Estimated by a model fitted to DFT

Formula, Space group, Case, Method, Remark, Result
sinoite (Si2N2O), -, C on N's site next to interstitial Cl, surrogate HSE06, shallow levels aren't counted, transition level above valence band (-1/-2) 3.86 eV
β-Ga2O3, -, N on O's site next to P on O's site, ML-predicted HSE06, -, binding energy for all-neutral constituents 1.87 eV
ZrO2, -, "substitutional Sb on the Zr sublattice diffusing with a Zr vacancy in the -3 charge state, tetragonal", surrogate r2SCAN, -, diffusion barrier 3.08 eV
"SiGe, ordered as zinc blende (the real alloy is random)", -, Na_i defect adjacent to one C atom in place of a host Ge atom, ML-predicted HSE06, shallow levels aren't counted, transition level above valence band (+1/-1) 0.99 eV
wurtzite AlN, -, nearest-neighbour pair of interstitial Mn and a single B atom replacing Al, surrogate HSE06, -, binding energy (positive if they attract) (B_Al(0) + Mn_i(0) → B_Al–Mn_i(0)) 1.04 eV
"crystalline InGaZnO4, with Ga and Zn ordered in rows", -, Sr occupying one Zn site adjacent to one Al atom in place of a host In atom, ML-predicted HSE06, shallow levels aren't counted, transition level above valence band (+1/0) 0.35 eV
monoclinic HfO2, P21/c, Nb_Hf substitutional defect and the Co_i defect side by side, ML-HSE06, -, binding energy (positive if they attract) (Nb_Hf(+1) + Co_i(+1) → Nb_Hf–Co_i(+2)) -0.09 eV
bixbyite In2O3, Ia-3, first-neighbour pair formed by S on the O sublattice and C at a site normally held by O, ML-predicted HSE06, shallow levels aren't counted, E(+6/+4) − E_VBM 1.19 eV
silicon, -, Pd on Si's site next to Pd on Si's site, ML-HSE06, shallow levels aren't counted, -1/-2 ionization level above the VBM 1.06 eV
SiC, -, "+1 state of K(Si) diffusing via V(Si), 3C", surrogate r2SCAN, -, hopping barrier for long-range diffusion 5.21 eV
rutile SnO2, -, one Al atom in place of a host Sn atom and substitutional Mg on the Sn site on neighbouring sites, ML-HSE06, -, defect-pair binding energy for Al_Sn(-1) + Mg_Sn(-2) → Al_Sn–Mg_Sn(-3) -0.74 eV
β-Si3N4, -, Li_i interstitial beside a B_Si substitution, estimated HSE06, -, neutral-state association energy 5.48 eV
HfZrO4, Pc, "Si_O-Ta_Zr complex, an ordered alloy", ML-predicted HSE06, -, fixed-charge binding energy (q = +5) -0.15 eV
diamond-cubic Ge, -, Zn substituting for Ge directly beside the Al-on-Ge substitution, ML-estimated HSE06, -, binding energy (positive if they attract) (Fermi level at the valence band's top) -0.13 eV
CuAu-I ordered InGaAs2, P-4m2, "Br_As-V_In pair, an ordered alloy", ML-estimated HSE06, -, binding energy with pair and constituents neutral 2.57 eV
zinc-blende InP, -, substitutional C on the In site and H at an interstitial site side by side, ML-estimated HSE06, shallow levels aren't counted, transition level above valence band (+2/0) 0.72 eV
fluorite CeO2, -, complex of aluminum substituting for cerium and silicon at a cerium site, ML-estimated HSE06, -, equilibrium binding energy at mid-gap 0.43 eV
TiO2, P42/mnm, "As hopping via vacancies, rutile, on O's site, paired with a vacancy of O, charge +1", estimated r2SCAN, -, rate-limiting migration barrier 1.88 eV
sapphire (Al2O3), -, complex of a rhenium atom occupying an aluminum site and tungsten at an aluminum site, ML-predicted HSE06, -, "binding energy, neutral complex from neutral partners 1.01 eV"
wurtzite GaN, P63mc, "vacant nitrogen site paired with an extra, interstitial copper atom", surrogate HSE06, shallow levels aren't counted, E(+1/0) − E_VBM 2.36 eV
MgO, Fm-3m, nearest-neighbour pair of the Cl_i defect and the Cl-on-O substitution, ML-predicted HSE06, -, binding energy (positive if they attract) (Cl_O(+1) + Cl_i(+1) → Cl_O–Cl_i(+2)) -0.17 eV
diamond, -, Ni at an interstitial site paired with the B_C substitutional defect at nearest-neighbour distance, ML-estimated HSE06, -, binding energy of the 0 complex 1.58 eV
bulk 2H-WSe2, -, C occupying one Se site and the Hf-on-W substitution on neighbouring sites, surrogate HSE06, -, fixed-charge binding energy (q = -2) 0.15 eV
rhombohedral LiTaO3, -, Ge(i) in the +2 charge state, ML-estimated r2SCAN, -, migration barrier 1.61 eV